A machine-learned model estimated all of the following values to approximate the stated functional; they are not calculations or measurements. Some random noise has been added.

[estimated r2SCAN] The segregation energy (best interface site versus semiconductor bulk, negative values favour pile-up) for a single In atom replacing Si at the interface of V5Si3 on SiGe(001) (remark: an idealized interface) is -0.4 eV.
The entry for Pt-ended PtCoO2(0001) (delafossite structure) covered first with N at an areal density of 6.3 nm^-2 and then with Rh(111) (remark: this method has passed no lab check, and failed one on pairs that react) records the estimated r2SCAN+rVV10 work of separation as about 4.22 J/m².
Modelling Si on the Zr sublattice with the Hf monovacancy as its nearest neighbour in HfZrO4 (Pc) with estimated HSE06, one finds that the pair dissociation energy (energy needed to split the neutral pair into isolated neutral defects) is 0.2 eV.
[estimated HSE06] The neutral-pair binding energy (positive when the pair is more stable than its separate neutral parts) for the 1NN complex of a single O vacancy with Cl at an interstitial site in ZrO2 (P21/c) is 7.1 eV.
For reference, the estimated r2SCAN interfacial work of separation (both surfaces relaxed, impurity retained by the one that binds it more strongly) for delafossite-type PdCoO2(01-12) coated with Fe(110), with 1/2 ML of Mg at the boundary (remark: not checked against measurements) is about 2.2 J/m2.
When Cl on the O sublattice as a nearest neighbour of vanadium occupying one Si site in HfSiO4 (I41/amd) is treated with estimated HSE06, the pairing energy (isolated neutral defects minus neutral pair, positive if bound) is 1.1 eV.
Result for the Hf_i defect paired with an interstitial O atom at nearest-neighbour distance in monoclinic HfO2, estimated HSE06 level, pair binding energy (neutral charge states, negative if unbound): about 5.6 eV.
Our estimated HSE06 estimate of the association energy (energy released on pairing, with all species neutral) for the Ti_i defect directly beside a substitutional F atom in germanium is 2.92 eV.
Evaluating the pair binding energy (energy of the isolated neutral defects minus that of the neutral pair) for Bi substituting for Ge as a nearest neighbour of one Au atom in place of a host Ge atom in Ge with estimated HSE06 gives 1.0 eV.
The estimated r2SCAN result for the best-site segregation energy (interface minus semiconductor interior) of the Ga/Si(111) interface with one W atom in an interstitial position (remark: an idealized interface) is -2.1 eV.
The table lists the estimated r2SCAN segregation energy (final minus initial energy as the dopant leaves the semiconductor interior for the best interface site) for a substitutional P atom located at the SiGe(001)/Ti2Pd3 boundary (remark: an idealized interface) as -1.73 eV.
